Calculated results with some random noise added

1. TiO2 [I41/amd], migration of interstitial Ta, anatase, charge +5: approximate HSE06 (remark: In r2SCAN a form with the displaced host atom further from the guest, or the host further rearranged, lies up to 0.3 eV below the lowest compact form) rate-limiting migration barrier (in all three dimensions) 2.07 eV
2. GaSb [F-43m], -3 state of vacancy-mediated Al_Ga (V_Ga partner), zinc-blende: approximate r2SCAN migration barrier (in all three dimensions) 1.89 eV
3. HfZrO4 [Pc], migration of interstitial Al, ordered ferroelectric, charge +3: approximate HSE06 diffusion barrier (along [1 0 0]) 2.51 eV
4. Ga2O3 [C2/m], Br migration by the interstitial mechanism, β-phase, charge -1: approximate r2SCAN (remark: In r2SCAN a form with the displaced host atom further from the guest, or the host further rearranged, lies up to 0.2 eV below the lowest compact form) energy barrier for diffusion (excluding formation) (along [0 1 0]) 0.39 eV
5. Si, B(Si) diffusing via V(Si) carrying total charge -1, diamond-cubic, unpaired electrons: 2: approximate r2SCAN activation energy for migration (in all three dimensions) 2.13 eV
6. Pt [Fm-3m], Ti migration by the vacancy mechanism, fcc, on Pt's site, paired with a vacancy of Pt: approximate r2SCAN (remark: The lowest form has the vacancy as far from the guest as the definition allows, so they may repel, and be kept together only by the definition) migration energy (in all three dimensions) 1.13 eV
7. CdTe, Sb atom at an interstitial site in charge state +3, zinc-blende: approximate r2SCAN energy barrier for diffusion (excluding formation) (in all three dimensions) 0.76 eV
8. GaN [P63mc], interstitial Br diffusion, wurtzite, charge -1: approximate r2SCAN kinetic barrier to long-range diffusion (in all three dimensions) 1.24 eV